Surrogate-model predictions for possibly hypothetical materials (not calculations).

ML-r2SCAN run on orthorhombic Tm3Si9PdPt6 in Pmn2_1, no. 31, (2 1 0) surface finished: surface energy = 1.41 J/m2
ML-r2SCAN run on orthorhombic Lu3ReC4 in Fmm2, no. 42, V_C^0, C-rich finished: formation energy = 0.86 eV
ML-r2SCAN run on tetragonal Nb6Au7In16 in I4/mmm, no. 139 finished: bulk modulus = 107 GPa
ML-r2SCAN run on tetragonal MgSr3Ti4O12 in P4/mmm, no. 123, Mg/Sr site exchange, charge: 0 finished: energy to exchange two nearby atoms = 2.56 eV